# A fitted model's guesses

According to ML-PBEsol, Hf2Ni3Si [P63/mmc] has an estimated energy gap of 0.00 eV.
According to ML-r²SCAN+rVV10, Lu1 P2 Tl1 [I4̄2d] has an estimated energy gap of 1.01 eV.
At the ML-r²SCAN with HSE06 band edges level, a Mn dopant on a Ga site in Ga1 Lu5 S9 [P1̄] (remark: further charges may be stable) shows a (0/+) level relative to the valence band maximum of 0.52 eV.
According to ML-r²SCAN with HSE06 band edges, C on N's site in MgGa2SiN4 [I-42m] (remark: further charges may be stable) has a (-/0) level relative to the valence band maximum of 2.07 eV.
At the ML model of the study of adsorption in HSE06 (starting from r²SCAN's structures) level, a (001)-oriented surface of As3 Cs1 Si21 [Pm] shows a DFT-HSE06 adsorption energy of atomic hydrogen of 0.39 eV.
According to ML-r2SCAN, a (110)-oriented surface of Cu1 N1 Sc2 [Cmcm] has a γ_surf of 1.52 J/m^2.
According to an ML model of a dielectric-dependent hybrid + spin-orbit coupling, the β-Al₀.₂₅In₀.₂₅Ga₁.₅O₃–β-Al₀.₇₅In₀.₅Ga₀.₇₅O₃ heterointerface grown on β-Al₀.₂₅Ga₁.₇₅O₃(2̄01) (remark: this method failed a lab check) has an electron barrier from β-Al₀.₂₅In₀.₂₅Ga₁.₅O₃ into β-Al₀.₇₅In₀.₅Ga₀.₇₅O₃ of 0.07 eV.
According to ML-r²SCAN with HSE06's shift, amorphous Hf45Au30La25 oxide (remark: a learned potential made the glass; this method failed a lab check) has an estimated Tauc bandgap Eg of 3.80 eV.
At the ML-HSE06 level, a (0001)-oriented surface of As13 Gd3 O43 Si3 [P3m1] (from the bulk band edges) shows an E_vac − E_VBM of 9.26 eV.
According to ML-r²SCAN+rVV10 with HSE06 band edges, the Mo(110)–single-layer PdS₂ interface (remark: this method failed a lab check) has a Schottky barrier Φn of 1.07 eV.
According to ML-r²SCAN+rVV10, a (0001)-oriented surface of ordered BaS₀.₅Se₀.₅ [R3̄m] (from the bulk band edges) has an E_vac − E_VBM of 5.67 eV.
According to ML-r²SCAN+rVV10, monolayer TiS3 on Nb2CS2 has a work of separation without relaxation of 0.31 J/m^2.
According to ML-r2SCAN, F4 La4 S1 Se1 Te2 [C2] has a bulk modulus B0 of 71 GPa.
According to ML-r2SCAN, a Pd₂Ge/Ge(100) Schottky contact has an interfacial energy γ of 0.86 J/m^2.
According to ML-r²SCAN+rVV10 with HSE06 band edges, the Ir(100)–single-layer SnS interface (remark: this method failed a lab check) has a Schottky barrier Φn of 0.80 eV.
At the ML-r2SCAN level, a V₂AlC/BP(110) Schottky contact shows an interfacial energy γ of 0.99 J/m^2.
At the ML-r²SCAN+rVV10 level, the interface between CuAu(101) and Pt₂Si(100) (remark: this method failed a lab check) shows a work of interfacial separation per unit area of 2.72 J/m^2.
At the ML-HSE06 level, interstitial Si in magnesium silicon phosphide [I4̄2d] (remark: further charges may be stable) shows a (-/0) level relative to the valence band maximum of 1.94 eV.
According to ML-r²SCAN+U and HSE06, zinc germanate [Fd3̄m] has a low-frequency dielectric constant of 11.4.
At the ML-r²SCAN and HSE06 level, BaCoOS [Cmcm] shows a low-frequency dielectric constant of 13.9.
According to ML-r²SCAN+rVV10, CsHf6Te2Se2 [P21/m] has a ΔHf of -0.87 eV/atom.
According to ML-r2SCAN, La1 Mg2 N4 Nb1 [Pnma] has a mh* of 1.92 mₑ.
According to ML-r²SCAN+U, a (0001)-oriented surface of triple perovskite barium nickel niobate (from the bulk band edges) has an E_vac − E_VBM of 4.66 eV.
At the ML-r2SCAN level, a neutral O vacancy in Rb3CaNb4(PO4)8 [P1] (O-rich) shows a ΔEf of 3.99 eV.